Calculated results with some random noise added

approximate HSE06 gives a copper atom at an interstitial site beside yttrium in place of one hafnium atom in monoclinic HfO2 a stabilization energy of the pair in Y_Hf(-1) + Cu_i(-1) → Y_Hf–Cu_i(-2) of 0.19 eV.